Estimates for ideal, clean interfaces

When Fm-3m NdSb(100) on P63/m LaBr3(11-20) is calculated with surrogate r²SCAN+rVV10 (remark: this method failed a lab check: work of separation), the ideal work of separation (W_sep) is 0.39 J m⁻².

When body-centered cubic Mo (100) on a tetragonal Ga2AsP (001) [zincblende (100)] substrate is calculated with surrogate r²SCAN+rVV10 (remark: this method failed a lab check: work of separation), the ideal work of separation (W_sep) is 3.02 J m⁻².

We ran surrogate r²SCAN+rVV10 on delafossite PtCoO2 (0001) on a cubic Pd3Sn (111) substrate and found that its ideal work of separation (W_sep) is 4.66 J m⁻².

When Be (0001)/TaC (110) is calculated with surrogate r²SCAN+rVV10 (remark: this method has passed no lab check, and failed one on pairs that react), the separation work is 3.96 J m⁻².

We ran surrogate r²SCAN+rVV10 on Pnma Ni2Si(101) on Fddd TiSi2(111) and found that its ideal work of separation (W_sep) is 3.51 J m⁻².

When body-centered cubic Mo (110) on a trigonal La2O2S (0001) substrate is calculated with surrogate r²SCAN+rVV10 (remark: this method failed a lab check: work of separation), the ideal work of separation (W_sep) is 1.5 J m⁻².

We ran surrogate r²SCAN+rVV10 on orthorhombic Pd3Te2 (010) on a cubic PtP2 (110) substrate (remark: this method failed a lab check: work of separation) and found that its ideal work of separation (W_sep) is 2.08 J m⁻².

We ran surrogate r²SCAN+rVV10 on F-43m TaRuSb(110) on R-3m KNdS2(10-14) and found that its ideal work of separation (W_sep) is 1.02 J m⁻².

When tetragonal Pt2Si (100) on a C49 HfGe2 (010) substrate is calculated with surrogate r²SCAN+rVV10, the ideal work of separation (W_sep) is 2.88 J m⁻².

When Pt3Sn (111)/WSi2 (110) is calculated with surrogate r²SCAN+rVV10 (remark: this method has passed no lab check, and failed one on pairs that react), the separation work is 3.62 J m⁻².

When Fm-3m NbC(100) on Pa-3 CuS2(100) is calculated with surrogate r²SCAN+rVV10, the ideal work of separation (W_sep) is 1.21 J m⁻².

When trigonal ZrS2 (0001) on a monoclinic Nb2O5 (001) substrate is calculated with surrogate r²SCAN+rVV10, the ideal work of separation (W_sep) is 0.24 J m⁻².

When cementite-type Cr3C (001) on a cubic ThN (100) substrate is calculated with surrogate r²SCAN+rVV10, the ideal work of separation (W_sep) is 2.99 J m⁻².

When rutile-type IrO2 (101) on an orthorhombic AlO2H (100) substrate is calculated with surrogate r²SCAN+rVV10 (remark: this method failed a lab check: work of separation), the ideal work of separation (W_sep) is 2.6 J m⁻².

We ran surrogate r²SCAN+rVV10 on Cmcm ScGe(010) on Pm-3m TiIr3(110) and found that its ideal work of separation (W_sep) is 4.61 J m⁻².

When tetragonal Nb5Se4 (100) on a face-centered cubic Ag (111) substrate is calculated with surrogate r²SCAN+rVV10, the ideal work of separation (W_sep) is 0.66 J m⁻².

We ran surrogate r²SCAN+rVV10 on Tl (0001)/Sn-terminated Zr2SnC (0001) (remark: this method has passed no lab check, and failed one on pairs that react) and found that its separation work is 1.37 J m⁻².

We ran surrogate r²SCAN+rVV10 on NaCl-type TbN (100) on a B2 TlCl (100) substrate and found that its ideal work of separation (W_sep) is 0.35 J m⁻².

We ran surrogate r²SCAN+rVV10 on chalcopyrite MgGeP2 (110) on a hexagonal LaSeF (10-12) substrate and found that its ideal work of separation (W_sep) is 1.02 J m⁻².

We ran surrogate r²SCAN+rVV10 on I4/mcm TiSb2(112) on P63/mmc Tm(0001) and found that its ideal work of separation (W_sep) is 2.64 J m⁻².

When rhombohedral Ti8C5 (01-12) on a cubic YZn (111) substrate is calculated with surrogate r²SCAN+rVV10, the ideal work of separation (W_sep) is 2.54 J m⁻².

When I4/mcm W2B(211) on Cmcm LaRh(010) is calculated with surrogate r²SCAN+rVV10, the ideal work of separation (W_sep) is 2.84 J m⁻².

We ran surrogate r²SCAN+rVV10 on CsCl-type TiTc (111) on an orthorhombic Cu2GeTe3 (101) substrate and found that its ideal work of separation (W_sep) is 3.69 J m⁻².

We ran surrogate r²SCAN+rVV10 on Pca21 ZrO2(100) on Ibam Ba2ZnBi2(010) and found that its ideal work of separation (W_sep) is 0.78 J m⁻².

We ran surrogate r²SCAN+rVV10 on cubic MgS (100) on a tetragonal BaTe2 (101) substrate and found that its ideal work of separation (W_sep) is 0.42 J m⁻².

We ran surrogate r²SCAN+rVV10 on cubic Fe (100) on a D8m V5Si3 (100) substrate and found that its ideal work of separation (W_sep) is 4.79 J m⁻².

We ran surrogate r²SCAN+rVV10 on trigonal PtSe2 (0001) on a monoclinic Ag2SiS3 (10-1) substrate (remark: this method failed a lab check: work of separation) and found that its ideal work of separation (W_sep) is 0.27 J m⁻².

When Be (0001)/YTaO4 (−111) is calculated with surrogate r²SCAN+rVV10 (remark: this method failed a lab check: a work of adhesion's change between two substrates), the separation work is 0.94 J m⁻².

We ran surrogate r²SCAN+rVV10 on cubic Mo3Ge (110) on a polar orthorhombic ZrO2 (100) substrate (remark: this method failed a lab check: work of separation) and found that its ideal work of separation (W_sep) is 2.19 J m⁻².

When tetragonal FePt (100) on a cubic ZrB12 (110) substrate is calculated with surrogate r²SCAN+rVV10, the ideal work of separation (W_sep) is 4.48 J m⁻².

We ran surrogate r²SCAN+rVV10 on Fm-3m Pd(100) on Pm-3n Nb3Pt(100) and found that its ideal work of separation (W_sep) is 4.66 J m⁻².

When tetragonal Ta2B (001) on a cubic HfRu (111) substrate is calculated with surrogate r²SCAN+rVV10, the ideal work of separation (W_sep) is 4.91 J m⁻².